tetragonal AlGaAs₂(100) [zincblende (110)] with a cubic RuAl(110) overlayer / ML-r2SCAN+rVV10 (remark: this method failed a lab check) / work of separation 2.65 J/m²
Cu3Au-type VIr₃(110) with an orthorhombic ScAlN₂(110) [wurtzite (10-10)] overlayer / ML-r2SCAN+rVV10 (remark: this method failed a lab check) / work of separation 3.43 J/m²
P3121 AlPO4(10-10) on Fd-3m Ge(100) / ML-r2SCAN+rVV10 (remark: this method failed a lab check) / work of separation 0.55 J/m²
R-3m CdCN2(01-12) on Fm-3m BaO(100) / ML-r2SCAN+rVV10 (remark: this method failed a lab check) / work of separation 0.58 J/m²
P63/mmc C(0001) on I41/a HfGeO4(001) / ML-r2SCAN+rVV10 (remark: this method failed a lab check) / work of separation 0.33 J/m²
Cmc21 Bi2SiO5(100) on Fm-3m Cu(111), fit 2 / ML-r2SCAN+rVV10 (remark: this method failed a lab check) / work of separation 1.57 J/m²
hexagonal Ba₄Ta₂O₉(0001) with an orthorhombic Cu₂SnTe₃(101) overlayer / ML-r2SCAN+rVV10 (remark: this method failed a lab check) / work of separation 0.68 J/m²
SiC(110) (F4̄3m) with a cubic HfN(100) overlayer / ML-r2SCAN+rVV10 (remark: this method failed a lab check) / work of separation 3.03 J/m²
NiIn₂Te₄(100) (I4̄) with a monoclinic InTaO₄(010) overlayer / ML-r2SCAN+rVV10 (remark: this method failed a lab check) / work of separation 0.35 J/m²
R-3m B6P(0001) on P-3m1 Mg3Sb2(0001) / ML-r2SCAN+rVV10 (remark: this method failed a lab check) / work of separation 1.81 J/m²
hexagonal LaSeF(0001) with a tetragonal BaWO₄(001) overlayer / ML-r2SCAN+rVV10 (remark: this method failed a lab check) / work of separation 0.87 J/m²
β-Li₃Sb(110) with a cubic CaTe(100) overlayer, fit 4 / ML-r2SCAN+rVV10 (remark: this method failed a lab check) / work of separation 0.55 J/m²
triclinic In₄Sn₃O₁₂(001) with a cubic SrTiO₃(100) overlayer / ML-r2SCAN+rVV10 (remark: this method failed a lab check) / work of separation 1.75 J/m²
hexagonal WN(0001) with a fluorite-type PtIn₂(111) overlayer / ML-r2SCAN+rVV10 (remark: this method failed a lab check) / work of separation 3.13 J/m²
B2 HoHg(100) with a fcc Cu(100) overlayer / ML-r2SCAN+rVV10 (remark: this method failed a lab check) / work of separation 3.06 J/m²
hexagonal WC(101̄0) with a sodalite-type Ca₄Al₆O₁₃(100) overlayer / ML-r2SCAN+rVV10 (remark: this method failed a lab check) / work of separation 0.82 J/m²